Calculated results with some random noise added

Within approximate HSE06, the N_C-N_i complex in 4H-SiC is found to have a +2/+1 ionization level above the VBM of 0.37 eV. Within approximate HSE06, a nearest-neighbor pair of a V_N vacancy and Mg substituting for Al in w-AlN is found to have an energy released by the reaction Mg_Al(-1) + v_N(-1) → Mg_Al–v_N(-2) of -0.21 eV. Within approximate HSE06, a complex of lanthanum on the hafnium site and silicon replacing a hafnium atom in HfO2 (space group Pca21) (remark: the host may rearrange around La_Hf–Si_Hf(+1)) is found to have a binding energy of the pair in charge state +1 of 0.84 eV. Within approximate HSE06, Zn occupying one Al site adjacent to the Al monovacancy in α-Al2O3 (remark: Zn_Al–v_Al can rearrange into a lower defect) is found to have a thermodynamic -2/-3 level above the valence band of 1.85 eV. Nb on the Zr site next to an extra, interstitial F atom in monoclinic ZrO2 was studied in approximate HSE06 (remark: Nb_Zr–F_i can rearrange into a lower defect), where its 0/-1 ionization level above the VBM equals 3.94 eV.